If I recall correctly, cubic Mg3Te2Cl2 (#199) has an ML-estimated a lattice parameter of 4.227 angstroms.

If I recall correctly, Rb2NaYI6 has an ML-estimated band gap E_g of 3.71 eV.

If I recall correctly, Cs2SnBr3Cl3 [Fm-3m] has an ML-estimated band gap E_g of 3.58 eV.

If I recall correctly, MgSe3 has an ML-estimated Debye temperature Θ_D of 233 K.

If I recall correctly, MnSi2 has an ML-estimated static permittivity of 34.5.

If I recall correctly, NdTl2.25Zn0.75 has an ML-estimated heat of formation of -0.41 eV per atom.

If I recall correctly, Cs2ReH9 has an ML-estimated heat of formation of -0.22 eV per atom.

If I recall correctly, Fe3N0.33O0.77 has an ML-estimated bulk modulus of 147 GPa.